A fitted model's guesses for materials that may not exist

At the ML-r2SCAN+U level, the barium vanadium oxide Ba$_2$VO$_4$ [P2$_1$/c] (temperature: 300 K) shows a κ$_L$ (isotopically pure) of 1.16 W m-1 K-1.

At the ML-r2SCAN+rVV10 level, the (10$\bar{1}$0) surface of TiRh$_3$Sc$_2$ intermetallic [P$\bar{3}$m1] shows an electron work function of 3.64 eV.

According to ML-r2SCAN+rVV10, the (102) surface of CuZnGaSe3 [I-42d] has an ionisation energy of 5.28 eV.

According to ML-r2SCAN+U and HSE06, SrMo$_2$O$_{16}$V$_4$ [P2$_1$/c] has a static dielectric constant ε$_0$ of 13.0.

According to ML-r2SCAN+rVV10, the potassium cadmium phosphide KCdP [P4/nmm] has a formation energy per atom of -0.48 eV atom⁻¹.

According to ML-r2SCAN+rVV10, La$_2$Ag intermetallic [C2/m] has an estimated VBM–CBM gap of 0.00 eV.

According to ML-r2SCAN+rVV10, TiN(001) on KBr(001) (rock salt structure) (remark: this method failed a lab check) has a work of separation of 0.32 J/m^2.

According to ML-r2SCAN meta-GGA, Ti$_3$C$_2$Ni [P$\bar{3}$m1] has an estimated VBM–CBM gap of 0.00 eV.

At the ML-r2SCAN and r2SCAN+rVV10 level, the silver cadmium aluminum selenide AgCd$_2$AlSe$_4$ [C2] shows a high-frequency dielectric constant of 6.35.

According to ML-r2SCAN with HSE06 band edges, Cr$_\text{Zn}$ in cadmium zinc sulfide CdZn$_2$S$_3$ [Cc] (remark: further charges may be stable) has an E(0/-) - E$_{VBM}$ of 2.68 eV.

At the ML-r2SCAN+rVV10 level, glassy hafnium aluminum titanium oxide (Hf$_{0.59}$Al$_{0.29}$Ti$_{0.12}$O$_{1.855}$) (remark: a learned potential made the glass) shows a gravimetric density of 7.41 g cm⁻³.

According to ML-r2SCAN meta-GGA, Pd$_8$Au$_2$Ca intermetallic [C2/m] has a plasma frequency of 3.56 eV.

At the ML-r2SCAN, from the Fermi surface level, MgCuTeS [F-43m] shows an average Drude plasma frequency of 4.12 eV.

According to ML-r2SCAN+rVV10, N$_{14}$H$_{15}$FO$_3$S [P$\bar{1}$] has a formation energy per atom of -0.31 eV atom⁻¹.

At the ML-r2SCAN, from the Fermi surface level, PaMn$_2$ intermetallic [Cmc2$_1$] shows an average Drude plasma frequency of 1.75 eV.

According to ML-HSE06 hybrid DFT, orthorhombic BiFe(AlO3)2 [Pmmn, orthorhombic] has a high-frequency dielectric constant of 4.29.

At the ML-r2SCAN+rVV10 level, a neutral O vacancy in Ti7H8O2S [P21/c] (O-rich) shows a formation enthalpy of 5.18 eV.

According to ML-r2SCAN meta-GGA, the crystalline Nb$_3$TiN$_4$/amorphous HfO$_2$ interface (remark: a learned potential made the glass; this method failed a lab check) has a WF_eff of 3.70 eV.

According to ML-HSE06 with spin-orbit coupling where it matters, averaged at 300 K, over all directions, Cs3Bi3Te4Se2 [Cmc21] has an average hole effective mass (HSE06) of 0.63 m0.

According to ML-r2SCAN+rVV10, the lanthanum tin antimonide La$_2$SnSb$_4$ [P$\bar{4}$m2] has a shear modulus μ of 27.8 GPa.

At the ML-r2SCAN with HSE06 band edges level, the VN/GaN(000$\bar{1}$) contact (remark: this method failed a lab check) shows a Schottky barrier height for electrons of 0.95 eV.

At the ML-HSE06 hybrid DFT level, K$_3$Mg$_2$TlBi$_2$ intermetallic [Pm] shows an estimated VBM–CBM gap of 0.29 eV.

According to ML-r2SCAN meta-GGA, one gadolinium and one strontium atom with their lattice sites swapped in strontium gadolinium oxide Sr$_2$Gd$_2$O$_5$ [Pnma] (charge: 0) has a formation energy of a close antisite pair of 0.64 eV.

At the ML model of a dielectric-dependent hybrid + SOC level, BiAl0.5Sc0.5O3/LaInO3 on Ca0.5Pb0.5HfO3(001) (remark: this method failed a lab check) shows an electron barrier from BiAl$_{0.5}$Sc$_{0.5}$O$_3$ into LaInO$_3$ of 1.13 eV.

According to ML-HSE06 + SOC, the ZnCdS (Zn fraction 0.3125)–Zn$_{0.8125}$Mg$_{0.1875}$S$_{0.125}$Se$_{0.875}$ heterointerface (substrate: GaAs(001)) (remark: this method failed a lab check) has an electron barrier from Zn$_{0.3125}$Cd$_{0.6875}$S into Zn$_{0.8125}$Mg$_{0.1875}$S$_{0.125}$Se$_{0.875}$ of 0.63 eV.

According to ML-r2SCAN meta-GGA, v$_\text{B}$ (q = 0) in SrSi$_2$B$_2$O$_8$ [Pnma] (at the B-rich extreme) has a formation enthalpy of 10.75 eV.

According to ML-r2SCAN meta-GGA, Pt$_7$Ga$_2$Sn intermetallic [I4/mmm] has a bulk modulus of 209 GPa.

At the ML-r2SCAN meta-GGA level, TiCoVAl intermetallic [F$\bar{4}$3m] (remark: without LO-TO splitting) shows a top zone-centre optical mode of 358 1/cm.

At the ML-r2SCAN+rVV10 level, glassy Te-doped HfO$_2$ (6 cation % Te) (remark: a learned potential made the glass) shows a gravimetric density of 9.23 g cm⁻³.

According to ML-r2SCAN meta-GGA, glassy Ge-Se-Te (38 at.% Se and 24 at.% Te, balance Ge) (remark: a learned potential made the glass) has an ε(0) of 15.8.

According to ML-r2SCAN+rVV10, glassy tellurium lanthanum titanium oxide (Te$_{0.51}$La$_{0.4}$Ti$_{0.09}$O$_{1.8}$) (remark: a learned potential made the glass) has an elastic modulus of 51.6 GPa.

According to ML-r2SCAN+rVV10, glassy HfZrSiON (30.69 at.% Hf, 3.88 at.% Zr, 0.71 at.% Si, 53.07 at.% O and 11.65 at.% N) (remark: a learned potential made the glass) has a ΔE$_f$ of -3.33 eV atom⁻¹.